compound & symmetry & method & absorptive part of the interband relative permittivity at 0.75 eV \\
\hline
Mg6Pd5Zn & Cmmm & ML-r2SCAN & 35.5 \\
Sc8VCo2Sb6Pd3 & P4/mbm & ML-r2SCAN & 22.3 \\
Ba2YAg2 & I-4 & ML-r2SCAN & 41.4 \\
RhAu2Zn6 & C2/m & ML-r2SCAN & 44.2 \\
Zr2VZn3 & P6_3/mmc & ML-r2SCAN & 47.1 \\
Y5Au2Se & I4/mcm & ML-r2SCAN & 44.0 \\
Zr2TiGa2 & Immm & ML-r2SCAN & 41.3 \\
NiPtSn2 & Pmc2_1 & ML-r2SCAN & 43.3 \\
Cr2Ir2Mg2P3 & I-4m2 & ML-r2SCAN & 24.7 \\
ZnIn4Sn2 & Cmmm & ML-r2SCAN & 120 \\
GePdPtAl2 & P4/nmm & ML-r2SCAN & 46.0 \\
Sc4MnZn & Amm2 & ML-r2SCAN & 43.1 \\
Y2Nb3Si4 & P2_1/c & ML-r2SCAN & 36.3 \\
Si4AsSb2Se & I-42m & ML-r2SCAN+rVV10 & 5.3 \\
AgZnGa2 & C2/c & ML-r2SCAN & 78 \\
Sr4ZnIn12 & Im-3m & ML-r2SCAN & 80 \\